Estimates for ideal, clean interfaces

Pm-3m LaPd3(111) on P6/mmm AlB2(10-12) / estimated r2SCAN+rVV10 / interfacial work of separation 2.8 J/m²
Pm-3m YbIn(111) on Cmcm SrSn(010) / estimated r2SCAN+rVV10 / interfacial work of separation 1.2 J/m²
Sb(0001) on MoN(0001) (δ-MoN structure) / estimated r2SCAN+rVV10 (remark: this method has passed no lab check, and failed one on pairs that react) / interfacial work of separation 0.7 J/m²
P6/mmm La10Si8O3(10-10) on P63/mmc Ru(10-10) / estimated r2SCAN+rVV10 / interfacial work of separation 3.9 J/m²
cubic Laves phase ScNi$_{2}$ (111)/tetragonal FePd (101) interface / estimated r2SCAN+rVV10 / interfacial work of separation 3.8 J/m²
I4/mmm SrGa4(101) on P63/mmc Ti3Al(10-10) / estimated r2SCAN+rVV10 / interfacial work of separation 3.2 J/m²
Pnma MoO3(100) on P-3m1 MgO2H2(0001) / estimated r2SCAN+rVV10 / interfacial work of separation 0.5 J/m²
L12 ScRh$_{3}$ (111)/C15 LuIr$_{2}$ (111) interface / estimated r2SCAN+rVV10 / interfacial work of separation 4.5 J/m²
tetragonal TiAl (110)/monoclinic BiSe$_{2}$ (100) interface / estimated r2SCAN+rVV10 (remark: this method failed a lab check: work of separation) / interfacial work of separation 2.3 J/m²
C49 ZrSi$_{2}$ (001)/α-CdP$_{2}$ (100) interface / estimated r2SCAN+rVV10 (remark: this method failed a lab check: work of separation) / interfacial work of separation 1 J/m²
tetragonal Ta$_{2}$Se (001)/cubic YN (100) interface / estimated r2SCAN+rVV10 (remark: this method failed a lab check: work of separation) / interfacial work of separation 0.7 J/m²
α-Al (110)/fluorite-type PrH$_{2}$ (110) interface / estimated r2SCAN+rVV10 / interfacial work of separation 1.6 J/m²
fcc Pt (100)/hexagonal AuSn (10$\bar{1}$1) interface / estimated r2SCAN+rVV10 / interfacial work of separation 3.4 J/m²
Fd-3m Co3O4(100) on I-42m Cu2CdGeSe4(001) / estimated r2SCAN+rVV10 / interfacial work of separation 1.5 J/m²
body-centered tetragonal In (110)/hexagonal Pt$_{2}$Si$_{3}$ (0001) interface / estimated r2SCAN+rVV10 / interfacial work of separation 2 J/m²
cubic LiZn (110)/body-centered tetragonal In (001) interface / estimated r2SCAN+rVV10 / interfacial work of separation 1.5 J/m²
Y (0001) bonded to rutile-structured SnO$_{2}$ (110) / estimated r2SCAN+rVV10 (remark: this method failed a lab check: a work of adhesion's change between two substrates) / interfacial work of separation 5.7 J/m²
rhombohedral KYS$_{2}$ (0001)/hexagonal InN (0001)A interface / estimated r2SCAN+rVV10 / interfacial work of separation 0.4 J/m²
L12 ScRh$_{3}$ (110)/rhombohedral LaAlO$_{3}$ (11$\bar{2}$0) interface / estimated r2SCAN+rVV10 (remark: this method failed a lab check: work of separation) / interfacial work of separation 1.9 J/m²
SnSe (100) (Pnma)/hexagonal CaIn$_{2}$P$_{2}$ (10$\bar{1}$2) interface / estimated r2SCAN+rVV10 / interfacial work of separation 0.9 J/m²
rhombohedral LaCuO$_{3}$ (11$\bar{2}$0)/C49 ZrSi$_{2}$ (001) interface / estimated r2SCAN+rVV10 / interfacial work of separation 3.7 J/m²
TaN (10$\bar{1}$0) (P$\bar{6}$m2)/trigonal BaMg$_{2}$Bi$_{2}$ (0001) interface / estimated r2SCAN+rVV10 (remark: this method failed a lab check: work of separation) / interfacial work of separation 0.9 J/m²
tetragonal TiAlN$_{2}$ (001) [rock salt (100)]/rhombohedral Pt$_{3}$Te$_{4}$ (0001) interface / estimated r2SCAN+rVV10 / interfacial work of separation 1.4 J/m²
ε-GaSe (0001)/hexagonal perovskite Ba$_{5}$Ta$_{4}$O$_{15}$ (0001) interface / estimated r2SCAN+rVV10 / interfacial work of separation 0.3 J/m²